Estimates, from a fitted model

# ML-estimated electrical resistivity [μΩ cm]
Rh3Ge = 82
Ba0.97Sr0.03 = 45.1
Re0.5W0.5O3 = 40.3
Y4Ga6Ge6Ru = 75
HfPtBi = 194
Fe0.95Mn0.05 (Im-3m) = 18.6
Ti2SiC = 25.9
B12Pt (Fm-3m) = 26.3
AlGe2 = 27.4
Ho0.88Lu0.12As = 68
InPt3Si = 63
TiN0.0199C0.9741 = 33.1
Ge5Cu6 = 20.5
LuZnSb = 51
EuCu0.25Au0.75Bi (P6_3/mmc) = 138
Al0.7Ga0.3 = 5.9
Zn3Fe = 48.4
HfTi5C6 (C2/m) = 34.1
ZrPtAl = 128
Ni2AgSe2 = 91
B2Ba2Co3 = 140
BaCo2Pt9 = 41.1
Nb2Se4V = 272
ErNi2N2C = 103
Sb0.95S0.05 = 83
SrCo0.22Ni1.78As2 = 62
Ti2SiSn = 50.1
PrNi2B2Os = 79
CsK1.9Rb0.1 = 25.9
TaWTe5 = 216
PrIr1.78As0.5P1.5 = 146
Zr3Rh = 190